Machine-learning estimates, not calculations

estimated r2SCAN+rVV10 run on film of Cs2GeF6(111) on PbSb2O6(11-20) finished: interface separation energy = 0.23 J/m^2
estimated r2SCAN+rVV10 run on film of Pb(110) on Ti3AlN(110) finished: interface separation energy = 2.62 J/m^2
estimated r2SCAN+rVV10 run on NiAl(110) on Ti-ended Ti2SnC(0001) (211 MAX structure) (remark: this method has passed no lab check, and failed one on pairs that react) finished: work of interfacial separation per unit area = 4.13 J/m^2
estimated r2SCAN+rVV10 run on film of Nb3Si2(100) on InI(001) (remark: this method failed a lab check: work of separation) finished: interface separation energy = 1.63 J/m^2